Machine-learning estimates for known or invented materials (not first-principles results).

Crystal  Space group  Functional  G [GPa]
Rb2ZnF4  P3  ML-r²SCAN  12.7
Hf3CrO  Pm-3m  ML-GGA-PBEsol  80
orthorhombic rubidium vanadium telluride (Rb3VTe4)  Pnma  ML-r²SCAN+rVV10  6.5
InGe2Bi  I-42d  ML-r²SCAN+rVV10  22.9